Approximate values: calculated results with some random noise added.

The metastable trap level Et − Ev (-/2-) for a Mg–Sr defect pair (Mg_Hf–Sr_Hf) in monoclinic HfO₂ (remark: the host may rearrange around Mg_Hf–Sr_Hf(-2)), according to approximate r²SCAN, is about 0.31 eV.
What does approximate HSE06 give for the trap depth Ec − Et (0/-) of Mg on Si's site next to interstitial Li in α-quartz SiO2 (P3221)? about 6.4 eV.
Applied to In substituting for Ge in plane 2 (site 3, 2 Ge and 2 Si neighbors) at the a-Ti₀.₅₀(Si,Ge)0.50/Si₀.₅Ge₀.₅ interface, sample 3, approximate r2SCAN (Ansatz, unrelaxed, spin orbit: False) gives the shift in the Schottky barrier for electrons as about 0.15 eV.
For a system consisting of an Al–B defect pair (Al_Ga–B_Ga) in α-GaN, the approximate HSE06 binding energy (EF at midgap, isolated defects minus complex) is about -0.49 eV.
Q: What is the approximate r2SCAN+rVV10 with HSE06 band edges Ec(BN) - Ec(AgYTe₂) for F-43m BN(100) on P-421m AgYTe2(001)? A: about 2.6 eV.
